ML-r2SCAN+rVV10 and r2SCAN gives Be4S3Se (R3m) an e⁻ polaron binding energy of 36 meV.
ML-r2SCAN gives CsKNa2Ag12Ti4O16 (Pm, #6) an e⁻ polaron binding energy of 88 meV.
ML-r2SCAN+rVV10 and r2SCAN predicts that Sn2OF2 (C2/m, #12) has an e⁻ polaron binding energy of 125 meV.
ML-r2SCAN predicts that Rb2PtS2 (Cmc2_1, #36) has an e⁻ polaron binding energy of 58 meV.
ML-r2SCAN gives CaInTe2O4F7 (P-1, #2) an e⁻ polaron binding energy of 278 meV.
ML-r2SCAN gives lanthanum yttrium oxide (R-3, #148) an e⁻ polaron binding energy of 151 meV.
ML-r2SCAN gives SnTiO4 (Cmmm, #65) an e⁻ polaron binding energy of 175 meV.
ML-r2SCAN+rVV10 and r2SCAN gives AsS2 (P2_1, #4) an e⁻ polaron binding energy of 19 meV.
ML-r2SCAN+rVV10 and r2SCAN gives BaTl4CuSbAs4 (P2_1/c, #14) an e⁻ polaron binding energy of 5 meV.
ML-r2SCAN+rVV10 and r2SCAN predicts that CuBe2CoO4 (P-3m1, #164) has an e⁻ polaron binding energy of 84 meV.
ML-r2SCAN gives C4H8Cl2O2Sn (P2_1/c, #14) an e⁻ polaron binding energy of 136 meV.
ML-r2SCAN predicts that KCdP (P4/nmm, #129) has an e⁻ polaron binding energy of 18 meV.
ML-r2SCAN gives Na4Al3RuS9O3 (P-1) an e⁻ polaron binding energy of 122 meV.
ML-r2SCAN predicts that Rb2LiAlF6 (Fm-3m, #225) has an e⁻ polaron binding energy of 211 meV.
ML-r2SCAN gives CaGaNS (R3m, #160) an e⁻ polaron binding energy of 43 meV.
ML-r2SCAN gives lithium indium molybdate (C2/c, #15) an e⁻ polaron binding energy of 308 meV.
ML-r2SCAN predicts that AlCu2Bi8RuO18 (C2, #5) has an e⁻ polaron binding energy of 152 meV.
ML-r2SCAN predicts that AgGaGe2O6 (C2/c, #15) has an e⁻ polaron binding energy of 98 meV.
ML-r2SCAN predicts that Ag3BS3 (R3m, #160) has an e⁻ polaron binding energy of 21 meV.
ML-r2SCAN predicts that SrTaBeNbO7 (P-1, #2) has an e⁻ polaron binding energy of 343 meV.
ML-r2SCAN gives Bi6O7(SO4)2 (Ccc2) an e⁻ polaron binding energy of 150 meV.
ML-r2SCAN+rVV10 and r2SCAN gives K2NaInAs2 (Ibam, #72) an e⁻ polaron binding energy of 12 meV.
ML-r2SCAN predicts that Cd2S3I (C2/c) has an e⁻ polaron binding energy of 33 meV.
ML-r2SCAN predicts that Hg2ZrO4 (Fddd, #70) has an e⁻ polaron binding energy of 77 meV.